# A fitted model's guesses for materials that may not exist (not calculations)

formula, method, electron barrier [eV]
interface between Li (110) and rutile-type TiO2 (110), ML-r2SCAN+rVV10 with HSE06 band edges, 0.2
interface between CuZn (110) and SrO (001), ML-r2SCAN+rVV10 with HSE06 band edges, 2.5
Na(110) on SrO(110) (rock salt structure), ML-r2SCAN+rVV10 with HSE06 band edges, 1.0
interface between Ru (0001) and GaN (10−10), ML-r2SCAN+rVV10 with HSE06 band edges, 1.5
Pd(001) on Al2SiO5(101) (andalusite structure), ML-r2SCAN+rVV10 with HSE06 band edges, 3.4
La(111) on BaO-ended BaZrO3(001) (cubic perovskite structure), ML-r2SCAN+rVV10 with HSE06 band edges, 0.4
K(110) on BaWO4(001) (scheelite structure), ML-r2SCAN+rVV10 with HSE06 band edges, 0.6
interface between Pt (111) and PbWO4 (001), ML-r2SCAN+rVV10 with HSE06 band edges, 2.2
Ni(111) on C(111) (diamond structure), ML-r2SCAN+rVV10 with HSE06 band edges, 4.0
interface between Pt (001) and anatase-type TiO2 (101), ML-r2SCAN+rVV10 with HSE06 band edges, 0.5
interface between Na (110) and Ta2O5 (111), ML-r2SCAN+rVV10 with HSE06 band edges, 0.4
Pt3Sn(111) on Si3N4(0001) (β-silicon nitride structure), ML-r2SCAN+rVV10 with HSE06 band edges, 4.3
interface between Pd (111) and SrHfO3 (001), ML-r2SCAN+rVV10 with HSE06 band edges, 2.7
interface between Os (0001) and LiYF4 (112), ML-r2SCAN+rVV10 with HSE06 band edges, 4.5
interface between Sn (100) and MgWO4 (010), ML-r2SCAN+rVV10 with HSE06 band edges, 0.9
interface between Cu (001) and LiGaO2 (010), ML-r2SCAN+rVV10 with HSE06 band edges, 1.7
Ir(001) on GaN(10−10) (wurtzite structure), ML-r2SCAN+rVV10 with HSE06 band edges, 1.7
interface between Al (001) and SnO2 (110), ML-r2SCAN+rVV10 with HSE06 band edges, -0.5
interface between Bi (0001) and ZnAl2O4 (001), ML-r2SCAN+rVV10 with HSE06 band edges, 2.7
interface between Sb (0001) and Li2CO3 (001), ML-r2SCAN+rVV10 with HSE06 band edges, 4.1
interface between Ag (001) and SnO2 (110), ML-r2SCAN+rVV10 with HSE06 band edges, -0.3
interface between Pt3Sn (111) and Bi2O3 (−101), ML-r2SCAN+rVV10 with HSE06 band edges, 1.9
interface between Ga (010) and Ca-terminated CaTiO3 (010), ML-r2SCAN+rVV10 with HSE06 band edges, 0.7
interface between Tl (0001) and bixbyite-type In2O3 (110), ML-r2SCAN+rVV10 with HSE06 band edges, -0.1